Properties predicted by machine learning for possibly hypothetical materials (not first-principles results).

[ML-HSE06] Nb3SBr7 in P3m1, Se on Br's site (remark: further charges may be stable): (0/-1) CTL above the VBM = 0.98 eV
[ML-HSE06] cadmium magnesium telluride CdMg₃Te₄ in P4̄3m, lithium-on-cadmium substitution (remark: further charges may be stable): (0/-1) CTL above the VBM = 0.41 eV